Estimated by a model fitted to DFT

compound & theory & work of separation W$_{sep}$ [J/m2] \\
\hline
I41/a CaZnF4(112) on Fm-3m GeTe(111) & ML-predicted r2SCAN+rVV10 & 0.4 \\
Im-3m Fe(110) on Pm-3m Ni3Si(110) & ML-predicted r2SCAN+rVV10 & 4.56 \\